Y₀.₄₇Hf₀.₂₉Si₀.₁₆Ge₀.₀₈O₁.₇₇ glass was studied in ML-r2SCAN with HSE06's shift (remark: a learned potential made the glass; this method failed a lab check), where its estimated E_Tauc equals 5.61 eV.

Co₄CuGaS₈ [F-43m] (evaluated at temperature T = 300 K) was studied in ML-DFT (r2SCAN), where its lattice thermal conductivity κ_pure of isotopically pure material equals 21.1 W/(m·K).